Estimates from a network trained on simulations for possibly hypothetical materials (not first-principles results):

Calculations on tantalum copper silicide (Ta4CuSi) in I422, #97 with ML-DFT-r2SCAN yield a resistivity times mean free path along worst axis of 21.7 ×10⁻¹⁶ Ω m².
Calculations on Nd2GeB2O8 in Pbcn, #60 with ML-r²SCAN shifted to the HSE06 gap yield a birefringence at long wavelengths of 0.029.
With ML-r²SCAN+U, we obtain for strontium manganese nickel oxide (SrMnNi2O8) in P1, #1 a transverse sound speed of 3.12 km/s.
Calculations on Ba4Ca8Al2P2N3 in P4/mmm, #123 with ML-r²SCAN+rVV10 yield an interband ε2 (1.25 eV) of 4.70.